Estimated by a model fitted to DFT

{"compound": "wurtzite GaN", "space_group": "P63mc", "system": "As at a N site paired with an extra, interstitial C atom", "method": "surrogate HSE06", "E_B (neutral) [eV]": 0.3}
{"compound": "diamond cubic Si", "system": "nearest-neighbour pair of a single Se atom replacing Si and an interstitial Co atom", "method": "ML-HSE06", "binding energy at E_F = the conduction band's bottom [eV]": 0.63}
{"compound": "α-Al2O3", "system": "C on Al's site next to Na on Al's site", "method": "surrogate HSE06", "energy released by the reaction C_Al(-1) + Na_Al(-2) → C_Al–Na_Al(-3) [eV]": -0.08}